Surrogate-model predictions

Task: estimate the ML-r2SCAN+rVV10 result for cubic CaS(100)/rhombohedral MgCN$_{2}$(01$\bar{1}$2).
Answer: work of separation W$_{sep}$ 0.38 J m-2

Q: What does ML-r2SCAN+rVV10 give for tetragonal Pd$_{4}$S(001)/cubic Au(111)?
A: The work of separation W$_{sep}$ is 2.75 J m-2.

Q: What does ML-r2SCAN+rVV10 give for hexagonal VB$_{2}$(10$\bar{1}$2)/rhombohedral RbTbS$_{2}$(10$\bar{1}$4) (remark: this method failed a lab check: work of separation)?
A: The work of separation W$_{sep}$ is 1.52 J m-2.

Q: What does ML-r2SCAN+rVV10 give for tetragonal HgCdTe$_{2}$(001) [zincblende (100)]/tetragonal BaHBr(001)?
A: The work of separation W$_{sep}$ is 0.41 J m-2.